Machine-learning estimates, not calculations

| Formula | System | Method | Binding energy (positive if they attract) (Fermi level at mid-gap) [eV] |
|---|---|---|---|
| monoclinic Ga₂O₃ | Beᵢ-N_O complex | surrogate hybrid DFT (HSE06) | 1.25 |